Estimates, from a fitted model

# ML-estimated index n; ML-estimated bandgap [electron-volts]; ML-estimated hardness [GPa]
K5TlO4 is 1.78, 2.2, 1.38
Ni4P6ON12 is 2.15, 3.0, 15.8
CoK2MoO7Se is 1.82, 2.5, 2.50
BeSiAs2 is 3.16, 1.7, 9.9
Cs3CO3F is 1.57, 5.3, 1.29
K2Mo7O22 is 2.21, 2.4, 4.40
Ba3Yb0.5Sc1.5TeO5 is 2.17, 2.5, 5.6
Li2NaScPdO5 is 2.19, 2.1, 6.7
Lu6WO12 is 2.06, 3.6, 10.1
K2BaW2O8 is 1.75, 4.8, 2.57
Rb3La2BrO7 is 1.76, 4.1, 2.53
LiY0.92S0.08F4 is 1.45, 9.5, 2.74
Zn3Al2(SiO4)3 is 1.77, 6.3, 14.3
CuP2F12 is 1.33, 4.5, 2.68
NH4PbBr3 is 2.02, 3.3, 0.77
Rb2SrV4O12 is 1.80, 2.9, 3.74
RbTiCoPdF9 is 1.58, 2.7, 3.39
H3WO3N is 1.76, 4.1, 1.90
RbTiGaO4 is 1.72, 4.6, 4.94
RbCo0.8Ni0.2F3 is 1.51, 4.3, 2.54
KCdBr3 is 1.82, 4.1, 0.395
Cs2Ca2(SeO4)3 is 1.59, 4.9, 2.38
MoTeO4 is 2.32, 2.7, 4.06